Surrogate-model predictions

[ML-predicted r²SCAN+rVV10] NbO(110)/NbSi2(0001) junction: interface separation energy = 2.6 J/m2
[ML-predicted r²SCAN+rVV10] LaPb3(100)/ZrN(100) junction: interface separation energy = 1.3 J/m2
[ML-predicted r²SCAN+rVV10] In(110)/AlInAs2(100) [zincblende (110)] junction (remark: this method failed a lab check: work of separation): interface separation energy = 0.8 J/m2
[ML-predicted r²SCAN+rVV10] Ta2Si(112)/InF3(0001) junction (remark: this method failed a lab check: work of separation): interface separation energy = 2.2 J/m2
[ML-predicted r²SCAN+rVV10] CuGaS2(110)/GdAlO3(001) junction: interface separation energy = 1.4 J/m2
[ML-predicted r²SCAN+rVV10] Ti3AlC2(0001)/WB(001) junction: interface separation energy = 5.3 J/m2
[ML-predicted r²SCAN+rVV10] R-3m RbPrSe2(0001) on P-3m1 CaCd2P2(0001): interface separation energy = 0.4 J/m2
[ML-predicted r²SCAN+rVV10] P-3m1 TiS2(0001) on I-42d CdSnAs2(110): interface separation energy = 0.3 J/m2
[ML-predicted r²SCAN+rVV10] TiC(100)/CaMg2As2(0001) junction (remark: this method failed a lab check: work of separation): interface separation energy = 1.1 J/m2
[ML-predicted r²SCAN+rVV10] Ti(0001)/YB12(111) junction: interface separation energy = 8.4 J/m2
[ML-predicted r²SCAN+rVV10] DyH2(111)/Hf3Te2(001) junction: interface separation energy = 0.7 J/m2
[ML-predicted r²SCAN+rVV10] PdSe2(001)/orthorhombic perovskite BaTiO3(100) junction: interface separation energy = 0.7 J/m2
[ML-predicted r²SCAN+rVV10] Nb2Se(001)/Ag(111) junction: interface separation energy = 1.3 J/m2
[ML-predicted r²SCAN+rVV10] I4/mmm Bi2O2Te(103) on F-43m ZnSe(110): interface separation energy = 0.5 J/m2
[ML-predicted r²SCAN+rVV10] Sr3V2O8(01-12)/Si3Ge(112) [diamond structure (110)] junction: interface separation energy = 1.4 J/m2
[ML-predicted r²SCAN+rVV10] Fd-3m Ge(111) on Fm-3m Rb2O(100): interface separation energy = 0.6 J/m2
[ML-predicted r²SCAN+rVV10] ZrTe2(0001)/Ir(100) junction: interface separation energy = 1.7 J/m2
[ML-predicted r²SCAN+rVV10] film of CuPd(110) on Nb-terminated NbB2(0001) (remark: this method has passed no lab check, and failed one on pairs that react): work of interfacial separation per unit area = 4.8 J/m2
[ML-predicted r²SCAN+rVV10] BiGaO3(001)/t-HfO2(100) junction: interface separation energy = 1.7 J/m2
[ML-predicted r²SCAN+rVV10] Au(110)/Co2MnSi(110) junction: interface separation energy = 3 J/m2
[ML-predicted r²SCAN+rVV10] CuMnAs(100)/GeSe(100) junction (remark: this method failed a lab check: work of separation): interface separation energy = 1 J/m2
[ML-predicted r²SCAN+rVV10] Pb(001) on Ta-ended Ta2N(10−11) (ε-Fe2N structure) (remark: this method has passed no lab check, and failed one on pairs that react): work of interfacial separation per unit area = 2.7 J/m2
[ML-predicted r²SCAN+rVV10] P42/mnm FeGa3(001) on Fm-3m CaS(100): interface separation energy = 0.6 J/m2
[ML-predicted r²SCAN+rVV10] Cu3Al(001)/tetragonal GeO2(100) junction (remark: this method failed a lab check: work of separation): interface separation energy = 1.1 J/m2